Estimates, from a fitted model

Columns: ML-estimated energy gap [eV]; ML-estimated shear modulus [GPa]; ML-estimated thermal conductivity [W/(m K)]; ML-estimated formation enthalpy per atom [eV/at.]
RbGe4.2C1.8Br4O2 = 2.87 8.8 1.00 -0.80
Li0.7Mg0.2Zn0.8O2 = 3.76 40.7 4.42 -1.71
Zn2Sb2Se5 = 1.40 16.4 0.95 -0.47
In2Zn0.1Hg0.9S4 (Fd-3m) = 1.78 23.0 1.77 -0.65
Si0.88Ge0.12O2 = 7.61 41.0 3.91 -3.00
Na10Cu4O9 = 1.61 27.5 3.48 -1.37
SrAl2GeSe6 = 2.51 19.3 0.73 -1.12
RbRu2SiH4O9 = 1.60 26.1 2.27 -1.54